Calculated results with some random noise added

1. wurtzite AlN, La(i)^+3: approximate HSE06 (remark: In r2SCAN a form with the displaced host atom further from the guest, or the host further rearranged, lies up to 1.0 eV below the lowest compact form) migration barrier (within the (0 0 1) plane) 2.2 eV
2. Al2O3 (R-3c), Mg_Al–V_Al pair with charge -4, corundum: approximate HSE06 (remark: 1 of the search's elastic bands or relaxations gave no result, which could hide a lower path; The guest and the vacancy have formal charges of one sign, so they may repel, and be kept together only by the definition) long-range migration barrier (within the (0 0 1) plane) 2.06 eV
3. orthorhombic YF3, interstitial Be atom with charge +2: approximate HSE06 diffusion barrier (along [0 1 0]) 0.92 eV
4. zinc-blende BAs, interstitial Pd atoms in the 0 charge state: approximate r2SCAN diffusion barrier (in all three dimensions) 1.2 eV
5. SiC (F-43m), migration of interstitial Mn, 3C, charge +1: approximate r2SCAN (remark: At the highest saddle the closed shell isn't the lowest electronic state; If the spin changes on the way, to 4 unpaired electrons, the barrier in r2SCAN could be as low as 2.45 eV; If the spin changes on the way, to 4 unpaired electrons, the barrier in HSE06 could be as low as 2.24 eV; If the spin changes on the way, to 2 unpaired electrons, the barrier in r2SCAN in the smaller cell could be as low as 3.25 eV) kinetic barrier to long-range diffusion (in all three dimensions) 3.62 eV
6. La2O3 (P-3m1), migration of interstitial Si, hexagonal, charge +4: approximate HSE06 (remark: The lowest form's or the saddle's largest moves, in the smaller cell and then in HSE06, add up to over 0.8 Å, so HSE06's value is less sure) activation energy for migration (within the (0 0 1) plane) 2.53 eV
7. bulk 2H-MoS2, +1 state of the Cl_S-V_S pair: approximate r2SCAN (remark: In r2SCAN, at the highest saddle, a mostly empty level lies below the host's valence edge, so the defect may not quite hold this charge there) migration barrier (within the (0 0 1) plane) 2.92 eV